Predictions of a model fitted to DFT for real and hypothetical materials.

ML-r²SCAN predicts that MnGe2Bi2Te5Se in P-3m1 has an electronic permittivity by r2SCAN of 20.7.
ML-HSE06 predicts that La2ZrGeS7 in Pnma has an electronic permittivity of 7.29.
ML-r²SCAN gives CaLa2WO7 in P21/c an electronic permittivity of 4.46.
ML-HSE06, on the structure from r²SCAN+U gives NiP2O6 in C2/c an electronic permittivity of 2.73.